Machine-learning estimates for known or invented materials (not simulated directly).

At the ML-r2SCAN+rVV10 level, Ca14H15BrClSb3O3 (P-1) shows a distance to the next conduction band of 0.14 eV.